Machine-learning estimates, not calculations

* α-quartz SiO2 in P3221, O vacancy beside Sb substituting for Si: estimated HSE06 association energy for Sb_Si(+1) + v_O(0) → Sb_Si–v_O(+1) 2.46 eV
* 4H-SiC, one Sn atom in place of a host C atom in the first coordination shell of the Mg_Si substitutional defect: ML-HSE06 binding energy (positive if they attract) (Mg_Si(+1) + Sn_C(+2) → Mg_Si–Sn_C(+3)) 2.18 eV
* θ-Al2O3 in C2/m, Mn_Al substitutional defect immediately neighbouring the N interstitial: ML-predicted HSE06 charge-conserving binding energy for Mn_Al(0) + N_i(0) → Mn_Al–N_i(0) 0.98 eV
* wurtzite GaN in P63mc, Cl_N-Y_Ga pair: estimated HSE06 binding energy (positive if they attract) (Cl_N(0) + Y_Ga(0) → Cl_N–Y_Ga(0)) 0.14 eV
* monoclinic HfO2, nearest-neighbour pair of Zr at a site normally held by Hf and substitutional K on the Hf site: estimated HSE06 binding energy of the complex formed via K_Hf(0) + Zr_Hf(0) → K_Hf–Zr_Hf(0) 0.02 eV
* w-AlN, interstitial O and Re at a site normally held by Al side by side: ML-estimated HSE06 binding energy of the neutral pair 2.5 eV
* monoclinic ZrO2, nearest-neighbour configuration of Mg at a site normally held by Zr and the O_i defect: ML-predicted HSE06 binding energy, neutral complex from neutral partners 1.25 eV
* silicon, Pt replacing a Si atom beside Ge in place of one Si atom: surrogate HSE06 binding energy of the pair in charge state 0 0.1 eV